Machine-learning estimates, not calculations

compound & symmetry & case & functional & remark & result \\
\hline
zinc-blende SiGe & F-43m & Se on Si's site next to Zr on Si's site, an ordered alloy & estimated HSE06 & - & E_bind (isolated defects minus complex) for neutral pair from neutral constituents 0.24 eV \\
germanium & - & silver–beryllium defect pair (Ag_Ge–Be_Ge) & ML-HSE06 & shallow levels aren't counted & (-2/-3) thermodynamic transition level below the conduction band edge 0.06 eV \\
polar orthorhombic hafnium dioxide & Pca21 & sulfur–silicon defect pair (S_O–Si_Hf) & ML-predicted HSE06 & shallow levels aren't counted & (+4/+2) thermodynamic transition level above the valence band edge 1.85 eV \\
monoclinic indium gallium zinc oxide & P2/m & beryllium–magnesium defect pair (Be_Zn–Mg_Ga), an ordered alloy & ML-predicted HSE06 & - & E_bind (isolated defects minus complex) for neutral pair from neutral constituents 0.36 eV \\
monoclinic ordered Hf0.5Zr0.5O2 & Pc & iron–hydrogen defect pair (Fe_Zr–H_i), an ordered alloy & estimated HSE06 & - & E_bind (isolated defects minus complex) for Fe_Zr^-4 + H_i^-1 -> (Fe_Zr-H_i)^-5 -0.03 eV \\
elemental silicon & - & selenium–manganese defect pair (Se_Si–Mn_i) & ML-predicted HSE06 & shallow levels aren't counted & (+1/0) thermodynamic transition level above the valence band edge 1.05 eV \\
gallium(III) nitride & - & iron–gallium defect pair (Fe_Ga–Ga_i) & estimated HSE06 & - & E_bind (isolated defects minus complex) for Fe_Ga^0 + Ga_i^+2 -> (Fe_Ga-Ga_i)^+2 2.41 eV \\
cubic diamond (carbon) & - & zinc–nitrogen defect pair (Zn_C–N_i) & surrogate HSE06 & shallow levels aren't counted & acceptor ionization energy (0/-1) 2.19 eV \\
hcp cobalt metal & P63/mmc & V_Co-mediated Cr_Co diffusion & estimated r2SCAN & - & migration barrier 0.78 eV \\
Ga2O3 & C2/m & Si migration by the vacancy mechanism, β-phase, on O's site, paired with a vacancy of O, charge +2 & ML-estimated r2SCAN & - & migration barrier 2.33 eV \\
cubic indium sesquioxide & - & germanium–tellurium defect pair (Ge_In–Te_O) & ML-predicted HSE06 & shallow levels aren't counted & (+5/+3) thermodynamic transition level above the valence band edge 0.52 eV \\
4H-carborundum & - & indium–fluorine defect pair (In_Si–F_i) & ML-predicted HSE06 & shallow levels aren't counted & (+1/0) thermodynamic transition level above the valence band edge 0.08 eV \\